{"formula": "Sc2V3W3", "sg": "Immm", "xc": "ML-r2SCAN", "plasma energy [eV]": 3.61}
{"formula": "LaSc2MgPt2", "sg": "P-3m1", "xc": "ML-r2SCAN", "plasma energy [eV]": 3.21}
{"formula": "Bi3Mo4O16", "sg": "Cc", "xc": "ML-r2SCAN", "plasma energy [eV]": 0.74}
{"formula": "CaSb4Te5Y14", "sg": "R3m", "xc": "ML-r2SCAN", "plasma energy [eV]": 1.73}
{"formula": "Al7AuRh3Si2Ti2", "sg": "R3m", "xc": "ML-r2SCAN", "plasma energy [eV]": 3.40}
{"formula": "CaLaScGa", "sg": "F-43m", "xc": "ML-r2SCAN", "plasma energy [eV]": 2.65}
{"formula": "Ac5CuGa4La12Rh6", "sg": "R-3m", "xc": "ML-r2SCAN", "plasma energy [eV]": 2.07}
{"formula": "VFeSc2", "sg": "P4/mmm", "xc": "ML-r2SCAN", "plasma energy [eV]": 3.03}
{"formula": "AlCa2In8", "sg": "P4/mmm", "xc": "ML-r2SCAN", "plasma energy [eV]": 5.77}
{"formula": "PbPt2Sb", "sg": "Cm", "xc": "ML-r2SCAN", "plasma energy [eV]": 4.86}
{"formula": "La3RhAl", "sg": "C2/m", "xc": "ML-r2SCAN", "plasma energy [eV]": 2.31}
{"formula": "AgBa2GaRh", "sg": "P4/nmm", "xc": "ML-r2SCAN", "plasma energy [eV]": 2.47}
{"formula": "V2Re3Ir2Ru3Rh2", "sg": "Cm", "xc": "ML-r2SCAN", "plasma energy [eV]": 4.49}
{"formula": "VRu4Ga3", "sg": "P4mm", "xc": "ML-r2SCAN", "plasma energy [eV]": 4.26}
{"formula": "Ti5SiB2", "sg": "I4/mcm", "xc": "ML-r2SCAN", "plasma energy [eV]": 2.49}
{"formula": "AlB16Hf5Re2", "sg": "Pbam", "xc": "ML-r2SCAN", "plasma energy [eV]": 2.84}
{"formula": "GaNi2Si", "sg": "P4/mmm", "xc": "ML-r2SCAN", "plasma energy [eV]": 6.45}
{"formula": "AgMg3Sn2", "sg": "P4/mmm", "xc": "ML-r2SCAN", "plasma energy [eV]": 8.42}
{"formula": "LaAl4GaAg", "sg": "P4/mmm", "xc": "ML-r2SCAN", "plasma energy [eV]": 4.97}
{"formula": "BSb2Zn", "sg": "P422", "xc": "ML-r2SCAN+rVV10", "plasma energy [eV]": 3.68}
{"formula": "Ni15B3PPt16Au5", "sg": "Fm-3m", "xc": "ML-r2SCAN", "plasma energy [eV]": 3.16}
{"formula": "Au3Ge4Ir6Si2", "sg": "C2221", "xc": "ML-r2SCAN", "plasma energy [eV]": 2.89}
{"formula": "Ag2MnAlS4", "sg": "I-4", "xc": "ML-r2SCAN", "plasma energy [eV]": 1.60}
{"formula": "HfSbZr", "sg": "I4/mmm", "xc": "ML-r2SCAN", "plasma energy [eV]": 3.76}